Estimates for ideal, clean interfaces

{"compound": "hexagonal Ta4AlC3(0001)/monoclinic Te2O5(001) stack", "method": "estimated r²SCAN+rVV10", "remark": "this method failed a lab check: work of separation", "ideal work of separation (W_sep) [J m⁻²]": 3.35}
{"compound": "I4/mcm Fe2B(001) on P63/mmc Li3P(0001)", "method": "estimated r²SCAN+rVV10", "remark": "this method failed a lab check: work of separation", "ideal work of separation (W_sep) [J m⁻²]": 1.7}
{"compound": "orthorhombic Cu2SnTe3(010)/tetragonal HfSiO4(100) stack", "method": "estimated r²SCAN+rVV10", "remark": "this method failed a lab check: work of separation", "ideal work of separation (W_sep) [J m⁻²]": 0.51}
{"compound": "trigonal HfS2(0001)/rhombohedral Ba2PCl(01-12) stack", "method": "estimated r²SCAN+rVV10", "ideal work of separation (W_sep) [J m⁻²]": 0.56}
{"compound": "interface between Na(110) and ZrN(110) (rock salt structure)", "method": "estimated r²SCAN+rVV10", "remark": "this method has passed no lab check, and failed one on pairs that react", "separation work [J m⁻²]": 1.24}
{"compound": "I4/mmm TiAl3(101) on Im-3m Nb(110)", "method": "estimated r²SCAN+rVV10", "ideal work of separation (W_sep) [J m⁻²]": 3.57}
{"compound": "cubic LaNi2(100)/orthorhombic HfSi2(001) stack", "method": "estimated r²SCAN+rVV10", "ideal work of separation (W_sep) [J m⁻²]": 3.08}
{"compound": "monoclinic Ni3Sn4(20-1)/tetragonal Nb5Se4(100) stack", "method": "estimated r²SCAN+rVV10", "ideal work of separation (W_sep) [J m⁻²]": 0.81}
{"compound": "P6/mmm YCu5(10-10) on Fm-3m Na2O(111)", "method": "estimated r²SCAN+rVV10", "remark": "this method failed a lab check: work of separation", "ideal work of separation (W_sep) [J m⁻²]": 1}
{"compound": "cubic Ir(111)/cubic NdCd(110) stack", "method": "estimated r²SCAN+rVV10", "ideal work of separation (W_sep) [J m⁻²]": 3.89}
{"compound": "cubic Fe3Al(100)/cubic Fe4N(110) stack", "method": "estimated r²SCAN+rVV10", "ideal work of separation (W_sep) [J m⁻²]": 4.54}
{"compound": "monoclinic Pt3Si(110)/tetragonal W2B(211) stack", "method": "estimated r²SCAN+rVV10", "ideal work of separation (W_sep) [J m⁻²]": 4.46}
{"compound": "P63/mmc Ti(10-11) on P63/mmc ZrNi3(10-10)", "method": "estimated r²SCAN+rVV10", "ideal work of separation (W_sep) [J m⁻²]": 5.04}
{"compound": "cubic MgTe2(100)/monoclinic Zn3Mo2O9(10-2) stack", "method": "estimated r²SCAN+rVV10", "ideal work of separation (W_sep) [J m⁻²]": 0.58}
{"compound": "orthorhombic Nb2B3(111)/rhombohedral Sb(0001) stack", "method": "estimated r²SCAN+rVV10", "ideal work of separation (W_sep) [J m⁻²]": 1.56}
{"compound": "orthorhombic HfSi(110)/orthorhombic Ca3Ti2O7(100) stack", "method": "estimated r²SCAN+rVV10", "remark": "this method failed a lab check: work of separation", "ideal work of separation (W_sep) [J m⁻²]": 1.15}
{"compound": "cubic Cu(110)/trigonal PtSe2(0001) stack", "method": "estimated r²SCAN+rVV10", "ideal work of separation (W_sep) [J m⁻²]": 1.35}
{"compound": "cubic Nb3Ge(110)/tetragonal NbGa3(112) stack", "method": "estimated r²SCAN+rVV10", "ideal work of separation (W_sep) [J m⁻²]": 3.64}
{"compound": "P-3m1 PdTe2(0001) on I222 Ag2BaSnS4(100)", "method": "estimated r²SCAN+rVV10", "remark": "this method failed a lab check: work of separation", "ideal work of separation (W_sep) [J m⁻²]": 0.39}
{"compound": "tetragonal ZnP2(001)/cubic KBr(100) stack", "method": "estimated r²SCAN+rVV10", "ideal work of separation (W_sep) [J m⁻²]": 0.24}
{"compound": "tetragonal Pt3Ge(101)/orthorhombic AlInN2(010) [wurtzite (10-10)] stack", "method": "estimated r²SCAN+rVV10", "remark": "this method failed a lab check: work of separation", "ideal work of separation (W_sep) [J m⁻²]": 2.48}
{"compound": "orthorhombic Nb3B4(001)/orthorhombic Li2PdO2(011) stack", "method": "estimated r²SCAN+rVV10", "remark": "this method failed a lab check: work of separation", "ideal work of separation (W_sep) [J m⁻²]": 3.18}
{"compound": "hexagonal PdTe(0001)/tetragonal ZrO2(100) stack", "method": "estimated r²SCAN+rVV10", "remark": "this method failed a lab check: work of separation", "ideal work of separation (W_sep) [J m⁻²]": 1.06}
{"compound": "cubic Ag(100)/cubic ScNi2(111) stack", "method": "estimated r²SCAN+rVV10", "ideal work of separation (W_sep) [J m⁻²]": 2.61}
{"compound": "P-6m2 MoC(11-20) on P4132 Ta3Al2C(110)", "method": "estimated r²SCAN+rVV10", "ideal work of separation (W_sep) [J m⁻²]": 4.43}
{"compound": "Al(001) on BN(0001) (layered boron nitride structure)", "method": "estimated r²SCAN+rVV10", "remark": "this method failed its lab check", "separation work [J m⁻²]": 0.3}
{"compound": "cubic ZrRu(110)/tetragonal TaTe4(100) stack", "method": "estimated r²SCAN+rVV10", "ideal work of separation (W_sep) [J m⁻²]": 1.74}
{"compound": "cubic ZrO2(110)/cubic Li2S(110) stack", "method": "estimated r²SCAN+rVV10", "ideal work of separation (W_sep) [J m⁻²]": 1.01}
{"compound": "P-6m2 TaN(10-11) on P42/mnm TaO2(100)", "method": "estimated r²SCAN+rVV10", "ideal work of separation (W_sep) [J m⁻²]": 2.7}
{"compound": "tetragonal Cr5B3(101)/cubic Ir(110) stack", "method": "estimated r²SCAN+rVV10", "ideal work of separation (W_sep) [J m⁻²]": 5.7}
{"compound": "trigonal CaCd2Sb2(0001)/cubic Mg2Si(111) stack", "method": "estimated r²SCAN+rVV10", "ideal work of separation (W_sep) [J m⁻²]": 1.51}
{"compound": "Fd-3m YIr2(110) on Fm-3m Pt(110)", "method": "estimated r²SCAN+rVV10", "ideal work of separation (W_sep) [J m⁻²]": 4.44}